1. LaGa$_5$MoO$_{12}$ (lanthanum gallium molybdenum oxide) (space group P2$_1$), native oxygen interstitial: ML-HSE (remark: further charges may be stable) transition level above valence band (+1/0) 1.62 eV